Compound  Space group  System  Method  WF [eV]
Co6Ge2Pd  P-62m  (10-10) surface  ML-r2SCAN  4.69